## Ru(0001)/Mo2N(001) interface
ML-r2SCAN+rVV10 results
remark: this method failed a lab check
work of separation: 4.22 J/m²

## Y2Zr2N3 in Cm, (100) surface
ML-r²SCAN results
work function: 3.98 eV

## Sb2Te in P-3m1
ML-r2SCAN+rVV10 results
formation energy: -0.05 eV per atom

## Ag2InF5 in Cmcm, (100) surface, from the bulk band edges
ML-r²SCAN results
ionization potential: 6.49 eV

## RbC4O2N2H3S in C2/m, interstitial O
ML-r2SCAN with HSE06 band edges results
remark: further charges may be stable
transition level above valence band (+1/0): 0.72 eV

## Ti4Pt3Ir in R-3m
ML-r²SCAN results
bulk modulus: 211 GPa

## amorphous La53Zr36B11 oxide
ML-r2SCAN+rVV10 results
remark: a learned potential made the glass
density: 5.73 g/cm³

## CdAlSiAs3 in P31
ML-r²SCAN results
remark: without LO-TO splitting
highest zone-center phonon frequency: 422 cm⁻¹

## c-BN(001) contacted by Ni3Si
ML-r²SCAN results
interface energy: 4.11 J/m²

## Ta2WRh in P4/mmm
ML-HSE results
predicted band gap: 0.00 eV

## Ca4Zr4SnTi7O28 in P1
ML-HSE results
predicted band gap: 4.67 eV

## Sr4Sn16Au3 in R3m
ML-r²SCAN results
shear modulus: 15.6 GPa

## ThB2O5 in Fmmm
ML-r²SCAN results
bulk modulus: 153 GPa

## CsKCa3Mg3Ag2Au2 in P3m1, (0001) surface
ML-r²SCAN results
work function: 1.94 eV

## Ti9VO20 in P1
ML-r2SCAN+U and HSE06 results
electronic permittivity: 5.41

## amorphous Si51Al34Ca15 oxide
ML-r²SCAN results
remark: a learned potential made the glass
static dielectric constant: 6.30

## amorphous TiZrTe (atomic ratio Ti:Zr:Te = 26:9:65)
ML-r2SCAN with HSE06's shift results
remark: a learned potential made the glass; this method failed a lab check
predicted Tauc gap: 1.27 eV

## BaPd4Si2 in P42/mnm, (100)-oriented surface
ML-r²SCAN results
surface energy: 0.91 J/m²

## amorphous Si–Hf–O–N (32.9 at.% Si, 4.9 at.% Hf, 35.5 at.% O and 26.7 at.% N)
ML-r2SCAN+rVV10 results
remark: a learned potential made the glass
density: 3.60 g/cm³

## Sr6N3ClF2 in P-3m1
ML-r²SCAN results
bulk modulus: 58 GPa

## NbCoSe4 (2L)
ML-r2SCAN+rVV10 results
remark: this method failed a lab check
work of separation: 0.357 J/m²

## Mn4AgAl3 in Pmmm
ML-r²SCAN results
plasma frequency: 3.39 eV

## Al2GaSb9Se6N12 in P4/nmm
ML-r2SCAN+rVV10 results
hole mass: 0.58 m_e

## ScMn2AlTe2Pd14 in I4/mmm
ML-r²SCAN results
bulk modulus: 144 GPa